Estimated by a model fitted to DFT

Calculations on cubic CoGa (110)/A15 W (110) with ML-estimated r²SCAN+rVV10 yield a work of separation of 4.5 J/m².
Calculations on cubic ScPd₃ (111)/hexagonal Dy (0001) with ML-estimated r²SCAN+rVV10 yield a work of separation of 3.27 J/m².
With ML-estimated r²SCAN+rVV10, we obtain for orthorhombic FeB (110)/α-Ge₃N₄ (101̄0) (remark: this method failed a lab check: work of separation) a work of separation of 2.64 J/m².
With ML-estimated r²SCAN+rVV10, we obtain for orthorhombic P (010)/orthorhombic TlAgTe (001) a work of separation of 0.29 J/m².
Calculations on the Pb (001)–TiSi (001) (FeB structure) interface with ML-estimated r²SCAN+rVV10 (remark: this method has passed no lab check, and failed one on pairs that react) yield a work of separation of 1.35 J/m².
With ML-estimated r²SCAN+rVV10, we obtain for TiSi₂ (010) (Cmcm)/tetragonal CoPt (001) a work of separation of 4.98 J/m².
Calculations on hexagonal TaSi₂ (101̄1)/β-Ta₂N (101̄0) with ML-estimated r²SCAN+rVV10 yield a work of separation of 3.73 J/m².
Calculations on orthorhombic SrHfO₃ (010)/cubic IrP₃ (100) with ML-estimated r²SCAN+rVV10 yield a work of separation of 1.32 J/m².
Calculations on trigonal Cs₂PtC₂ (101̄0)/tetragonal Cu₂WS₄ (001) with ML-estimated r²SCAN+rVV10 yield a work of separation of 0.35 J/m².
Calculations on Pm-3m TiRe(110) on I4/mmm PbF4(001) with ML-estimated r²SCAN+rVV10 (remark: this method failed a lab check: work of separation) yield a work of separation of 5.89 J/m².
Calculations on cubic YIr₂ (110)/orthorhombic perovskite GdGaO₃ (001) with ML-estimated r²SCAN+rVV10 (remark: this method failed a lab check: work of separation) yield a work of separation of 2.19 J/m².
Calculations on monoclinic ScNbO₄ (010)/rhombohedral BaSiF₆ (101̄0) with ML-estimated r²SCAN+rVV10 yield a work of separation of 0.6 J/m².
With ML-estimated r²SCAN+rVV10, we obtain for Pnnm FeAs2(010) on C2/c CaAl4O7(100) a work of separation of 0.77 J/m².
Calculations on tetragonal TlSe (100)/rhombohedral InSe (0001) with ML-estimated r²SCAN+rVV10 yield a work of separation of 0.25 J/m².
With ML-estimated r²SCAN+rVV10, we obtain for orthorhombic BeSiN₂ (010)/cubic GaN (110) a work of separation of 2.02 J/m².
Calculations on tetragonal Hf₅Te₄ (110)/tetragonal V₈N (110) with ML-estimated r²SCAN+rVV10 yield a work of separation of 2.35 J/m².